Estimated by a model fitted to DFT

polar orthorhombic HfO2, single Lu atom replacing Hf as a nearest neighbour of a single Li interstitial by ML-predicted HSE06 → binding energy evaluated at the conduction band's bottom 0.08 eV
InP (F-43m), Lu migration by the vacancy mechanism, zinc-blende, on In's site, paired with a vacancy of In, charge -3 by ML-predicted HSE06 → diffusion barrier 1.82 eV
silicon, Co atom at an interstitial site paired with a Cr interstitial by ML-estimated HSE06 → binding energy (positive if they attract) (between neutral defects) 0.58 eV
cubic Y2O3 (Ia-3), one Ga atom in place of a host Y atom with one K atom in an interstitial position as its nearest neighbour by ML-predicted HSE06 → pair binding energy at total charge +2 0.35 eV
wurtzite AlN, In at a site normally held by Al paired with Y substituting for Al at nearest-neighbour distance by ML-estimated HSE06 → binding energy in the neutral charge state -0.09 eV
3C-SiC, complex of B replacing a Si atom and Be on the Si site by ML-predicted HSE06 (remark: shallow levels aren't counted) → -1/-2 level relative to the VBM 1.18 eV
diamond, substitutional Sn on the C site next to the Sc_C substitutional defect by surrogate HSE06 (remark: shallow levels aren't counted) → ε(+1/0) − E_V 3.29 eV
α-quartz SiO2, nearest-neighbor pair of a F_O substitution and calcium on the silicon site by ML-HSE06 (remark: shallow levels aren't counted) → ε(0/-1) − E_V 2.09 eV
MgO (Fm-3m), interstitial Lu atom carrying total charge +1, rock-salt by ML-predicted r2SCAN → migration barrier 1.61 eV
zinc-blende GaAs, Be on Ga's site next to Sc on Ga's site by ML-predicted HSE06 → complex binding energy for total charge -1 0.03 eV
ZrO2 (P21/c), migration of interstitial Ni, monoclinic, charge +1 by ML-r2SCAN → migration barrier 2.51 eV
orthorhombic Si2N2O, Zr_Si-K_i complex by ML-HSE06 (remark: shallow levels aren't counted) → charge transition level (0/-1) below the conduction band minimum 1.81 eV
CdTe, F_Te + V_Te complex [-1], zinc-blende by surrogate r2SCAN → migration barrier 1.76 eV
Al2O3 (R-3c), interstitial Mg atom with charge 0, corundum by ML-predicted HSE06 → kinetic barrier to long-range diffusion 1.69 eV
bulk 2H-MoS2, Zr_Mo-H_i complex by ML-HSE06 → pair binding energy (Zr_Mo(-2) + H_i(+1) → Zr_Mo–H_i(-1)) 1.09 eV
SiGe, ordered as zinc blende (the real alloy is random), mobile interstitial Cr in charge state +3 by ML-r2SCAN → diffusion barrier 1.26 eV
NiSi (Pnma), vacancy-mediated Cu diffusion, orthorhombic, on Si's site, paired with a vacancy of Si by ML-r2SCAN → hopping barrier for long-range diffusion 1.63 eV
wurtzite GaN, single Hf atom replacing Ga in the first coordination shell of the N_Ga substitutional defect by estimated HSE06 → energy lowering upon pairing, Hf_Ga(+1) + N_Ga(-1) + e⁻ → Hf_Ga–N_Ga(-1) 1.39 eV
rutile SnO2, first-neighbour pair formed by one Ga atom in place of a host Sn atom and Mg occupying one Sn site by ML-HSE06 → binding energy with pair and constituents neutral 1.05 eV
wurtzite BeO, Ca at a Be site beside a B_Be substitution by ML-HSE06 (remark: shallow levels aren't counted) → E(+2/+1) − E_VBM 0.05 eV
β-Si3N4, +3 state of diffusing Sb interstitials by ML-r2SCAN → activation energy for migration 0.33 eV
rock-salt TiN, substitutional Br on the Ti sublattice diffusing with a Ti vacancy by ML-r2SCAN → activation energy for migration 3.46 eV
LiTaO3, I_i carrying total charge -1, rhombohedral by ML-predicted r2SCAN → long-range migration barrier 1.14 eV
hexagonal La2O3, nearest-neighbor pair of phosphorus replacing a lanthanum atom and a C_O substitution by ML-estimated HSE06 → binding energy (positive if they attract) (C_O(+4) + P_La(+2) → C_O–P_La(+6)) 1.27 eV